README: all listed values are machine-learned estimates of what the stated method would give and should not be cited as calculations or measurements. Some random noise has been added.

The relaxed work of separation (impurity left on the energetically preferred surface) obtained with ML-r2SCAN for the Pd(001)-on-SnO2(101) (rutile type) interface carrying 11.7 atoms/nm² of hydrogen (remark: not checked against measurements) is 1.0 J m-2.
Method: ML-r2SCAN+rVV10; property: relaxed work of separation; structure: Ta3N5(110) (pseudobrookite type) coated with Mo(110), with 8.9 atoms/nm² of boron at the boundary (remark: this method failed its lab check); value: 2.2 J m-2.
Property: relaxed work of adhesion; system: a film of Sn(100) on VC(001) (rock salt type) with 5.2 chlorine atoms per square nanometre at the interface (remark: not checked against measurements); ML-r2SCAN value: 0.24 J m-2.
For TiN(001) on TaN(110) (rock salt structure) with 13.8 atoms/nm² of chromium trapped beneath the film (remark: this method has passed no lab check, and failed one on pairs that react), the work of adhesion (energy per area to part the interface into relaxed surfaces, leaving the impurity where the energy is lower) expected from ML-r2SCAN+rVV10 is 3.2 J m-2.
The predicted work of separation for the TiAl(101)-on-Al-ended Ti2AlN(0001) (211 MAX type) interface carrying a sheet density of 3.7e14 carbon atoms per cm² (remark: not checked against measurements), using ML-r2SCAN, is about 2.8 J m-2.
Q: What is the ML-r2SCAN+rVV10 work of adhesion (energy per area to part the interface into relaxed surfaces, leaving the impurity where the energy is lower) for an interface holding an amount of boron equivalent to 1/4 ML between Al(111) and Hf-ended HfB2(0001) (aluminium diboride type) (remark: this method has passed no lab check, and failed one on pairs that react)? A: about 3.7 J m-2.
Q: What is the ML-r2SCAN+rVV10 relaxed interfacial work of separation for the Al3Sc(111)/ZrC(001) (rock salt type) junction incorporating 5.3e14 atoms/cm² of phosphorus (remark: this method has passed no lab check, and failed one on pairs that react)? A: about 1.48 J m-2.
